These calculated values have been blurred a little, so none is exact

The B-B pair (B_C–B_C) in 4H-silicon carbide was studied in approximate HSE06, where its binding energy Eb ((B_C–B_C)⁻ from B_C⁻ + B_C⁰, positive means attraction) equals 0.43 eV.
Interstitial F diffusion in zinc-blende ZnTe (singly negative) was studied in approximate r²SCAN, where its migration barrier for 3D percolation equals 0.94 eV.
Within approximate HSE06, O on Se's site next to Ta on W's site in 2H-WSe2 in P63/mmc is found to have a binding energy Eb (p-type limit, EF = Ev, positive means attraction) of 0.37 eV.
Within approximate r²SCAN, interstitial Sn diffusion in bixbyite yttria (net charge 0) (remark: The lowest form's or the saddle's largest moves, in the smaller cell and then in HSE06, add up to over 0.8 Å, so HSE06's value is less sure) is found to have a migration barrier for 3D percolation of 1.12 eV.
Sn migration by the interstitial mechanism in TiO2 in P42/mnm (rutile, charge +4) was studied in approximate r²SCAN, where its migration energy (Em) parallel to [1 0 0] equals 1.51 eV.
Within approximate HSE06, the Mg-Hf pair (Mg_Al–Hf_Al) in theta-aluminum oxide is found to have a binding energy Eb (neutral defects, positive means attraction) of 5.77 eV.
The O-C pair (O_i–C_Ge) in diamond-cubic germanium in No. 227 was studied in approximate HSE06, where its binding energy Eb (n-type limit, EF = Ec, positive means attraction) equals 0.23 eV.
Within approximate HSE06, Ta on Hf's site next to interstitial H in monoclinic HfO2 in P21/c is found to have a binding energy Eb (Fermi level at the host's own trapped hole's level, positive means attraction) of -0.33 eV.
The N-Cl pair (N_O–Cl_O) in monoclinic zirconium dioxide was studied in approximate HSE06, where its binding energy Eb ((Cl_O–N_O)⁰ from Cl_O⁺ + N_O⁻, positive means attraction) equals 0.42 eV.
The Si-In pair (Si_i–In_Si) in silicon-I was studied in approximate HSE06, where its binding energy Eb (neutral defects, positive means attraction) equals 1.99 eV.
Within approximate HSE06, Fe on Ga's site next to Si on Ga's site in β-Ga2O3 in C2/m is found to have a binding energy Eb (n-type limit, EF = Ec, positive means attraction) of -0.07 eV.
Interstitial Ga diffusion in α-quartz germania (triply positive) was studied in approximate HSE06, where its migration energy (Em) parallel to [0 0 1] equals 0.32 eV.
Within approximate HSE06, the Sc-Ge pair (Sc_Al–Ge_Al) in wurtzite aluminum nitride is found to have a binding energy Eb ((Ge_Al–Sc_Al)⁻ from Ge_Al⁻ + Sc_Al⁰, positive means attraction) of 0.47 eV.
The Ti-Sc pair (Ti_Mg–Sc_Mg) in MgO (magnesium oxide) in No. 225 was studied in approximate HSE06, where its (+/0) donor level above the valence band equals 5.42 eV.
Within approximate HSE06, the vacancy-Zn pair (V_O–Zn_Cu) in cuprite (copper(I) oxide) is found to have a binding energy Eb (neutral defects, positive means attraction) of -0.47 eV.
Within approximate HSE06, the F-Be pair (F_N–Be_Ga) in wurtzite gallium nitride in No. 186 is found to have a (+/−) transition level above the valence band of 3.93 eV.
Within approximate HSE06, the N-Hf pair (N_O–Hf_La) in hexagonal lanthana in No. 164 is found to have a (3+/0) transition level above the valence band of 2.31 eV.
As on B's site next to As on B's site in cubic BAs in F-43m was studied in approximate HSE06 (remark: at or just beyond a band edge in HSE06), where its (0/−) acceptor level below the conduction band equals -0.19 eV.
Within approximate HSE06, the O-Hf pair (O_i–Hf_Si) in α-quartz silica (remark: Hf_Si–O_i(+1) is lower with its parts further apart) is found to have a binding energy Eb ((Hf_Si–O_i)⁺ from Hf_Si⁰ + O_i⁺, positive means attraction) of 0.6 eV.
Interstitial Ar diffusion in diamond-cubic carbon (net charge 0) was studied in approximate HSE06 (remark: At the highest saddle the closed shell isn't the lowest electronic state), where its migration barrier for 3D percolation equals 3.38 eV.
The Zn-Ga pair (Zn_Sn–Ga_Sn) in rutile tin dioxide in No. 136 was studied in approximate HSE06 (remark: the host may rearrange around Ga_Sn–Zn_Sn(0); the host may rearrange around Ga_Sn–Zn_Sn(-1)), where its acceptor ionization energy (0/−) equals 1.15 eV.
Within approximate HSE06, the Ta-Al pair (Ta_Hf–Al_Zr) in HfZrO4 (HZO) in No. 7 (long-range-ordered alloy) (remark: some electrons of Al_Zr–Ta_Hf(-4) may be the host's own; some electrons of Al_Zr–Ta_Hf(-5) may be the host's own; Al_Zr–Ta_Hf(-5) may not be converged) is found to have a (4−/5−) transition level above the valence band of 5.76 eV.
Within approximate HSE06, the Zr-C pair (Zr_In–C_O) in c-indium(III) oxide is found to have a binding energy Eb ((C_O–Zr_In)⁰ from C_O²⁺ + Zr_In⁺ + 3 e⁻, positive means attraction) of -0.28 eV.
Mg on Sc's site next to a vacancy of O in cubic Sc2O3 in Ia-3 was studied in approximate HSE06, where its binding energy Eb ((Mg_Sc–V_O)⁻ from Mg_Sc⁻ + V_O⁰, positive means attraction) equals 0.26 eV.